Crystal & Space group & Case & Functional & Remark & Result \\
\hline
Sc2Ho4Se9 & #12 & - & ML-HSE06+D3 & 4f levels left out & predicted E_gap 1.80 eV \\
Sc3HfN2(013) slab & #38 & - & ML-r²SCAN+rVV10 & - & γ_surf 1.89 J m⁻² \\
SnZnLa14 & #123 & - & ML-r2SCAN meta-GGA & - & predicted E_gap 0.00 eV \\
TlInFr2F6 & #225 & - & ML-r2SCAN meta-GGA & - & mh 1.13 m₀ \\
amorphous Ta93La7 oxide & - & - & ML-r2SCAN meta-GGA & a learned potential made the glass & static dielectric constant 19.4 \\
Eu3H2 & Immm & (012) surface & ML-r2SCAN meta-GGA & - & γ_surf 0.55 J m⁻² \\
SrPd5 & P6/mmm & - & ML-r2SCAN meta-GGA & - & plasma energy ħω_p 4.56 eV \\
ScNb3SiSnTe6O & #129 & - & ML-r2SCAN meta-GGA & - & ΔEf -0.88 eV per atom \\